Surrogate-model predictions

ML-estimated r2SCAN+rVV10 gives tetragonal IrO₂(110) grown on tetragonal La₂BiO₂(103) a work of interfacial separation of 2.2 J/m².
ML-estimated r2SCAN+rVV10 predicts that Pm-3m LaB6(111) on P3121 GeO2(10-10) (remark: this method failed a lab check: work of separation) has a work of interfacial separation of 2.6 J/m².
ML-estimated r2SCAN+rVV10 predicts that orthorhombic HfGe₂(010) grown on cubic ZnCr₂O₄(100) (remark: this method failed a lab check: work of separation) has a work of interfacial separation of 2.8 J/m².
ML-estimated r2SCAN+rVV10 predicts that cubic ScAl₃(100) grown on tetragonal Sr₃Ti₂O₇(001) (remark: this method failed a lab check: work of separation) has a work of interfacial separation of 1.9 J/m².
ML-estimated r2SCAN+rVV10 predicts that tetragonal TbPO₄(110) grown on tetragonal ZrSiO₄(110) has a work of interfacial separation of 1.4 J/m².
ML-estimated r2SCAN+rVV10 predicts that tetragonal HfSiS(001) grown on tetragonal La₂BiO₂(103) has a work of interfacial separation of 0.8 J/m².
ML-estimated r2SCAN+rVV10 predicts that cubic MgCu₂(110) grown on hexagonal NbGe₂(101̄0) has a work of interfacial separation of 3.1 J/m².
ML-estimated r2SCAN+rVV10 gives tetragonal MnPt(001) grown on cubic Al(110) a work of interfacial separation of 3.6 J/m².
ML-estimated r2SCAN+rVV10 predicts that cubic TiTc(110) grown on cubic LiGa(110) has a work of interfacial separation of 3.3 J/m².
ML-estimated r2SCAN+rVV10 gives cubic Rh(110) grown on orthorhombic Y₄C₅(110) a work of interfacial separation of 3.6 J/m².
ML-estimated r2SCAN+rVV10 gives R-3 Pd20Te7(11-20) on Fm-3m KBr(110) (remark: this method failed a lab check: work of separation) a work of interfacial separation of 0.4 J/m².
ML-estimated r2SCAN+rVV10 gives cubic ZnSe(100) grown on cubic CeO₂(110) a work of interfacial separation of 1.2 J/m².